Estimated by a model fitted to DFT

compound; symmetry; case; theory; result
2H-MoS2; P63/mmc; Al-W pair (AlMo–WMo); ML-HSE; pair binding energy for (Al_Mo–W_Mo)^{-} from Al_Mo^{-} + W_Mo^{0} (> 0 is attractive) -0.12 eV
diamond-cubic Ge; Fd-3m; Bi on Ge's site next to O on Ge's site; surrogate HSE; pair binding energy for neutral pair from neutral constituents (> 0 is attractive) 1.49 eV